Machine-learning estimates for materials that may not exist:

NaSr₂Y₂AgSe₆ in P2₁/m was studied in ML-r2SCAN+rVV10, where its electron band mass equals 0.55 mₑ.